Estimates, from a fitted model

Columns: ML-estimated isotropic shear modulus [GPa]; ML-estimated formation enthalpy [eV per atom]; ML-estimated compression modulus [GPa]; ML-estimated melting point [K]
F10 Pt1 Sc2: 21.4 -3.1 24.3 948
Ti$_{3}$Si$_{0.46}$Ge$_{0.54}$C$_{2}$: 133 -0.9 172 2449
F6 Fe1 Rb3: 15.2 -2.9 36.1 1033
NbSbMo: 75 -0.24 166 2023
Co3 Ge6 Hf3 Os4: 90 -0.49 201 1740
K0.4Rb1.6O: 10.5 -1.2 28.4 886
Ca2 Cr3 O7 Y1 (Pmmm, no. 47): 80 -2.9 143 2045
C1 Mg2: 88 -0.06 98 1838
B1 Ru2 Si1 Sm1: 75 -0.72 161 1910
SiC1.017B0.0144Br0.0006: 183 -0.34 212 2708
Al1 Lu1 Pt2 Ru3 Sb1: 67 -0.59 204 1862
As1 O8 Ta1 Tb2: 67 -3.1 159 1986
In5 Mo1: 35.3 0.00 65 899
Al$_{0.8}$Cu$_{5.688}$Zn$_{0.632}$Rh$_{0.88}$: 56 -0.18 147 1252
Co1 K2 O8 Sr1 V2: 27.0 -2.5 59 1388
N3NaP2: 57 -0.63 83 1125